Output of a DFT surrogate for real and hypothetical materials (not simulated directly):

ML-r²SCAN run on Ni2PdGa2 (#191) finished: lowest-energy plasmon = 15 eV
ML-r²SCAN run on CaY4Pd5 (#123) finished: lowest-energy plasmon = 11 eV
ML-r²SCAN run on LaRu3SeGa (#10) finished: lowest-energy plasmon = 16 eV
ML-r²SCAN run on BaHgBi (#156) finished: lowest-energy plasmon = 9 eV
ML-r²SCAN run on Sc3V3Fe3PtRh2 (#164) finished: lowest-energy plasmon = 12 eV
ML-r2SCAN+rVV10 run on La2Pt4Bi3Sb (#115) finished: lowest-energy plasmon = 12 eV
ML-r²SCAN run on Hf2Mg3VFe17Ir4 (#107) finished: lowest-energy plasmon = 16 eV
ML-r²SCAN run on TaMn3Rh4 (#123) finished: lowest-energy plasmon = 12 eV